{"compound": "ordered ZnCd2SiTe1.6S2.4", "space_group": "P21", "method": "ML-r2SCAN", "remark": "without LO-TO splitting", "highest-frequency Γ mode without LO–TO splitting [cm⁻¹]": 514}
{"compound": "ZnCO3", "space_group": "R-3c", "method": "ML-r2SCAN", "remark": "without LO-TO splitting", "highest-frequency Γ mode without LO–TO splitting [cm⁻¹]": 1432}
{"compound": "BaMnNi2SO8", "space_group": "P-1", "method": "ML-r2SCAN+U", "remark": "without LO-TO splitting", "highest-frequency Γ mode without LO–TO splitting [cm⁻¹]": 972}
{"compound": "NbOCl", "space_group": "Cc", "method": "ML-r2SCAN+U+rVV10", "remark": "without LO-TO splitting", "highest-frequency Γ mode without LO–TO splitting [cm⁻¹]": 646}
{"compound": "VAsO4", "space_group": "Pbcn", "method": "ML-r2SCAN", "remark": "without LO-TO splitting", "highest-frequency Γ mode without LO–TO splitting [cm⁻¹]": 991}
{"compound": "Li3BaSiNb3W4O24", "space_group": "P2", "method": "ML-r2SCAN", "remark": "without LO-TO splitting", "highest-frequency Γ mode without LO–TO splitting [cm⁻¹]": 1010}
{"compound": "BaO", "space_group": "Pm-3m", "method": "ML-r2SCAN", "remark": "without LO-TO splitting", "highest-frequency Γ mode without LO–TO splitting [cm⁻¹]": 125}
{"compound": "CaCu2O3", "space_group": "Pmmn", "method": "ML-r2SCAN+U+rVV10", "remark": "without LO-TO splitting", "highest-frequency Γ mode without LO–TO splitting [cm⁻¹]": 636}